Calculated results with some random noise added

Cu2O (Pn-3m), Zn on Cu's site next to interstitial H
functional: approximate DFT-HSE06
binding energy (Fermi energy at mid-gap, energy cost of separating the pair): 0.55 eV

monoclinic HfO2 (P21/c), La on Hf's site next to Lu on Hf's site
functional: approximate DFT-HSE06
remark: the host may rearrange around La_Hf–Lu_Hf(+2); the host may rearrange around La_Hf(+2)
binding energy (Fermi level at the host's own trapped hole's level, energy cost of separating the pair): 1.12 eV

BN (F4̄3m, cubic), interstitial Co (Coᵢ) diffusion, zinc-blende, +1 charge state, unpaired electrons: 2
functional: approximate DFT-r2SCAN
barrier to long-range migration in three dimensions: 1.87 eV

zircon-type HfSiO₄, defect pair of a P substitutional on Si and a Ti substitutional on Hf (P_Si–Ti_Hf)
functional: approximate DFT-HSE06
trap level Et − Ev (2-/3-): 7.3 eV

diamond cubic Si, defect pair of a B substitutional and a Ni interstitial (B_Si–Niᵢ)
functional: approximate DFT-HSE06
binding energy (neutral pair from neutral constituents, energy cost of separating the pair): 0.99 eV

SnO₂ (P4₂/mnm, tetragonal), diffusion of O-site C via O vacancies, rutile, neutral, unpaired electrons: 2
functional: approximate DFT-HSE06
remark: At the lowest form or the saddle a carrier is only weakly bound, and spreads over much of the supercell
Em along [0 0 1]: 2.68 eV